Surrogate-model predictions for possibly hypothetical materials.

tetragonal Ba4AsTe2Br (I4/mmm) by ML-r2SCAN+rVV10 -> mean electron effective mass 0.39 m_e
Ca2BH18C14NCl6 (P-1) by ML-r2SCAN+rVV10 -> mean electron effective mass 6.8 m_e
TaV2S3O9F3 (P-1) by ML-DFT (r2SCAN) -> mean electron effective mass 9.6 m_e
tetragonal Ba3PbSn4O12 (P4mm) by ML-DFT (r2SCAN) -> mean electron effective mass 0.28 m_e
Ca4ZnCdO6 (P-3m1) by ML-DFT (r2SCAN) -> mean electron effective mass 0.40 m_e
trigonal Li2UIr2I4N6Cl2 (P-31c) by ML-r2SCAN+rVV10 -> mean electron effective mass 7.5 m_e
triclinic C10H17ON (P1) by ML-r2SCAN+rVV10 -> mean electron effective mass 4.4 m_e
KTlCs2I4 (P2/m) by ML-r2SCAN+rVV10 -> mean electron effective mass 0.57 m_e
orthorhombic BaZn2O3 (Immm), carriers: electrons by ML-HSE06 with spin-orbit coupling where it matters, over all directions -> mean electron effective mass 0.34 m_e
Sr19O18(O2) (C2221) by ML-DFT (r2SCAN) -> mean electron effective mass 1.06 m_e
orthorhombic AcOF (Pna21) by ML-r2SCAN+rVV10 -> mean electron effective mass 0.48 m_e
tetragonal Cs2KRb6Zn6F21 (I-42m) by ML-DFT (r2SCAN) -> mean electron effective mass 0.51 m_e
cubic KYbI3 (Pm-3m) by ML-r2SCAN+rVV10 -> mean electron effective mass 0.43 m_e
rhombohedral Lu2NiSiO6 (R-3) by ML-r2SCAN+U -> mean electron effective mass 7.2 m_e
rhombohedral K2LiGa3F12 (R3) by ML-DFT (r2SCAN) -> mean electron effective mass 0.60 m_e
orthorhombic BiP2PbN4O4 (Fmm2) by ML-DFT (r2SCAN) -> mean electron effective mass 1.99 m_e
Si10H10I4O6Zn (P21/c) by ML-r2SCAN+rVV10 -> mean electron effective mass 2.03 m_e
rhombohedral GeTa(PO4)3 (R3c) by ML-DFT (r2SCAN) -> mean electron effective mass 3.3 m_e
tetragonal Ca2SrBN3 (P4/mmm) by ML-DFT (r2SCAN) -> mean electron effective mass 0.38 m_e
tetragonal KAgS (P4/nmm) by ML-r2SCAN+rVV10 -> mean electron effective mass 0.273 m_e
monoclinic Mg2In2GeS8 (P21/m) by ML-r2SCAN+rVV10 -> mean electron effective mass 0.80 m_e
orthorhombic C10H13Br2N (Fdd2) by ML-r2SCAN+rVV10 -> mean electron effective mass 5.6 m_e
triclinic C10H20MgN10O10 (P-1) by ML-r2SCAN+rVV10 -> mean electron effective mass 10.0 m_e
tetragonal Cd4TeSeS2 (I-42m) by ML-r2SCAN+rVV10 -> mean electron effective mass 0.127 m_e
triclinic C18H11BrCl2N2O (P-1) by ML-r2SCAN+rVV10 -> mean electron effective mass 6.6 m_e
CsRbReF6 (P-31c) by ML-DFT (r2SCAN) -> mean electron effective mass 22.3 m_e
monoclinic Na3AlTlIn3O9 (C2) by ML-DFT (r2SCAN) -> mean electron effective mass 0.35 m_e
monoclinic Mg16Hf7MoO32 (C2/m) by ML-DFT (r2SCAN) -> mean electron effective mass 10.1 m_e
hexagonal Sr(SH)Br (P63mc) by ML-r2SCAN+rVV10 -> mean electron effective mass 0.55 m_e
CsRbBiP (P21/m) by ML-r2SCAN+rVV10 -> mean electron effective mass 0.46 m_e
rhombohedral AlAsF6 (R-3) by ML-DFT (r2SCAN) -> mean electron effective mass 1.53 m_e
rhombohedral Co3MnSe4 (R3m) by ML-r2SCAN+rVV10 -> mean electron effective mass 2.9 m_e